Machine-learning estimates, not calculations

Calculations on Im-3m Fe(110) on P4/nmm InBi(001) with ML-predicted r2SCAN+rVV10 yield a work of separation of 1.35 J/m².

Calculations on hexagonal BaAg₅(10-10) on an orthorhombic CrB(010) substrate with ML-predicted r2SCAN+rVV10 yield a work of separation of 1.99 J/m².

Calculations on orthorhombic Ir₂Si(001) on an orthorhombic Cs₂S₃(110) substrate with ML-predicted r2SCAN+rVV10 (remark: this method failed a lab check: work of separation) yield a work of separation of 0.86 J/m².

With ML-predicted r2SCAN+rVV10, we obtain for trigonal CaMg₂Sb₂(0001) on an orthorhombic Sr₂PdO₃(001) substrate a work of separation of 1.22 J/m².

Calculations on Pm-3m PaIr3(111) on Fm-3m PbF2(111) with ML-predicted r2SCAN+rVV10 (remark: this method failed a lab check: work of separation) yield a work of separation of 1.52 J/m².

With ML-predicted r2SCAN+rVV10, we obtain for cubic LaN(100) on a cubic ScPtSb(110) substrate a work of separation of 1.34 J/m².

With ML-predicted r2SCAN+rVV10, we obtain for I41md NbP(103) on Fm-3m Au(110) a work of separation of 2.01 J/m².

With ML-predicted r2SCAN+rVV10, we obtain for orthorhombic ZrPtGe(001) on an α-Tl(10-11) substrate a work of separation of 1.74 J/m².